Estimated by a model fitted to DFT

BaGeO3(001) [P212121]/WSe2(0001) [P63/mmc] stack; ML-r²SCAN+rVV10; work per unit area to separate the interface into two free surfaces: 0.3 J m-2